At the ML-DFT-r2SCAN level, La2NIn [P4/mmm] shows a VLT (10 nm film) of 32.7 %.

According to ML-r2SCAN+rVV10, SrIr4Bi12 [Im-3] has a position of the lowest plasmon resonance of 14.5 eV.

At the ML-DFT-HSE06 level, In4Se7 [P2] shows a predicted band-gap energy (incl. SOC) of 1.59 eV.

According to ML-r2SCAN with HSE06 band edges, the interface between Pd3Sn and InGaAs2(001) (remark: this method failed a lab check) has a hole Schottky barrier of 0.49 eV.

At the ML-r2SCAN+rVV10 level, BaSe3 [Pc] shows an elastic stiffness constant C44 of 12.6 GPa.

At the ML-r2SCAN+U+rVV10 level, ordered Cs0.875Rb0.125CrI0.375Br2.625 [C2/c] shows a predicted volume deformation potential of the minimum direct band gap of 0.94 eV.

According to ML-r2SCAN+rVV10 shifted to the HSE06 gap, Cs3Sc3CeS8 [R-3m] has an ideal solar conversion efficiency of a 0.5 micron thick PV cell without phonon-assisted absorption of 8.8 %.

According to ML-r2SCAN+rVV10, ordered MgTe0.5Se0.5 [R3m] (at a temperature of 300 K) has an ω at 50% κph accumulation of 46.3 cm-1.

According to ML-DFT-r2SCAN, Pd7InSb2As2 [I4/mmm] has a ΔEf with SOC of -0.40 eV atom⁻¹.

At the ML-r2SCAN+rVV10 level, Re2O5(CrO4)2 [Pba2] shows a maximum longitudinal phonon frequency at the Gamma point of 1170 cm-1.

According to ML-DFT-r2SCAN, Ba2VO4 [Fddd] has a Frohlich constant for electrons of 4.7.

According to ML-DFT-r2SCAN, ScZr2NbC4 [P2/m] has a lowest principal unscreened plasma frequency of 3.19 eV.